In place of calculations or measurements, all entries below give a machine-learned model's estimate of what the named method would yield. Some random noise has been added.

Estimated best-site segregation energy for a single As atom replacing Ge at the plane of contact between NbGe2 and Ge (110) (remark: an idealized interface) (estimated DFT-r2SCAN): about -1.34 eV.
The table lists the estimated DFT-r2SCAN segregation energy (final minus initial energy as the dopant leaves the semiconductor interior for the best interface site) for an extra C atom between lattice sites at an interface site in the YZn/SiGe (100) stack (remark: an idealized interface) as about -2.82 eV.
Result for a single N interstitial located at the Si (110)/Ni3Ge (Cu3Au type) boundary (remark: an idealized interface), estimated DFT-r2SCAN level, segregation energy (negative when the best interface site is more stable than a site inside the semiconductor): -1.6 eV.
For a system consisting of the Cr_i defect at the interface of Ge (111) with an overlayer of Hf5Si3 (Mn5Si3 type) (remark: an idealized interface), the estimated DFT-r2SCAN minimum segregation energy (interface minus semiconductor interior, at the most favourable site) is about -2.92 eV.
Question: For a substitutional Sn atom in the interfacial region of Au (fcc)/SiGe (100) (remark: an idealized interface), what is the energy of segregation (dopant at the optimal interface site minus dopant in the semiconductor) in estimated DFT-r2SCAN? Answer: -0.5 eV.
With estimated DFT-r2SCAN, the segregation energy per dopant atom for a substitutional Zn atom at an interface site in the Pt2Si/Si (110) stack (remark: an idealized interface) is -1.1 eV.
The estimated DFT-r2SCAN data give the dopant segregation energy (best interface site relative to the semiconductor interior, negative if the interface is preferred) for one S atom in an interstitial position at the plane of contact between Er5Si3 and Si (100) (remark: an idealized interface) as -6.16 eV.
Next is substitutional Sb on the Si site at an interface site in the Au5Sn/SiGe (110) stack (remark: an idealized interface), where estimated DFT-r2SCAN puts the dopant segregation energy at about -1.5 eV.
Within the estimated DFT-r2SCAN approximation, the segregation energy (negative when the best interface site is more stable than a site inside the semiconductor) for the TaPd2/Ge (110) heterointerface hosting Zn on a host lattice site (remark: an idealized interface) takes the value -1.12 eV.
Result for a single Se atom replacing Si at the PtGe/Si (100) interface (remark: an idealized interface), estimated DFT-r2SCAN level, minimum segregation energy (interface minus semiconductor interior, at the most favourable site): -1.68 eV.
Using estimated DFT-r2SCAN, we find that the interface segregation energy (lowest-energy interface site minus semiconductor bulk site) for an interstitial Ti atom at the plane of contact between Al0.7Ca0.3O1.35 and SiGe3 (001) (remark: an idealized interface; a learned potential made the glass) is -4.9 eV.
[estimated DFT-r2SCAN] The segregation energy (dopant energy at the best interface site minus that inside the semiconductor) for Cr at an interstitial site at the interface of NiGe on SiGe (110) (remark: an idealized interface) is -1.3 eV.
Method: estimated DFT-r2SCAN; property: interface segregation energy (referenced to the dopant inside the semiconductor, negative if the best interface site attracts it); structure: Sc at an interstitial site in the interfacial region of HfOs/Si (110) (remark: an idealized interface); value: about -2.1 eV.
The interface segregation energy (lowest-energy interface site minus semiconductor bulk site) that estimated DFT-r2SCAN assigns to an interface between Al and SiGe (110) containing Ta at an interstitial site (remark: an idealized interface) is -3.6 eV.
Here the solute segregation energy (energy with the dopant at its preferred interface site less that with it in the semiconductor) for a single F interstitial located at the SiGe (110)/Hf5Ge3 boundary (remark: an idealized interface) is given by estimated DFT-r2SCAN as about -1.7 eV.
